Surrogate-model predictions

A barium-on-zirconium substitution complexed with a nitrogen-on-oxygen substitution in monoclinic zirconium dioxide was studied in estimated DFT-HSE06, where its binding energy of the complex (positive if bound) for (Ba_Zr–N_O)′′′ formed from Ba_Zr′′ + N_O′ equals -0.72 eV.
Within ML-DFT-HSE06, an interstitial copper atom complexed with an interstitial nitrogen atom in monoclinic hafnia (P2_1/c, #14) is found to have a binding energy of the complex (positive if bound) for Fermi energy at the conduction band edge of 0.13 eV.
Within ML-DFT-HSE06, a silver-on-aluminum substitution complexed with a zirconium-on-lanthanum substitution in rhombohedral LAO is found to have a binding energy of the complex (positive if bound) for (Ag_Al–Zr_La)^{×} formed from Ag_Al′ + Zr_La^{•} of 0.62 eV.
Within ML-DFT-HSE06, Fe on Si's site next to Ge on Si's site in α-quartz SiO2 (P3221) is found to have a binding energy of the complex (positive if bound) for neutral defects of 0.06 eV.